# Surrogate-model predictions for known or invented materials (not simulated directly)

With ML-r2SCAN+rVV10, we obtain for Ca$_{4}$Ni$_{3}$As$_{4}$Pd (P4/mmm) a bulk modulus of 81 GPa.

With ML-DFT (r2SCAN), we obtain for BaRhB (P2$_{1}$3) a bulk modulus of 77 GPa.

With ML-DFT (r2SCAN), we obtain for MoRuB$_{2}$ (I4$_{1}$md) a bulk modulus of 319 GPa.

Calculations on SrSb$_{3}$ (C2/m) with ML-r2SCAN+rVV10 yield a bulk modulus of 35.6 GPa.

With ML-r2SCAN+rVV10, we obtain for Mg2SnP2Te (I-4m2) a bulk modulus of 54 GPa.

Calculations on MgZr$_{2}$Ag (P4mm) with ML-DFT (r2SCAN) yield a bulk modulus of 81 GPa.

Calculations on Sr6LiBe2SbO10 (Cc) with ML-r2SCAN+rVV10 yield a bulk modulus of 88 GPa.

With ML-DFT-PBEsol, we obtain for YPd$_{2}$CuBe$_{2}$ (Cmmm) a bulk modulus of 136 GPa.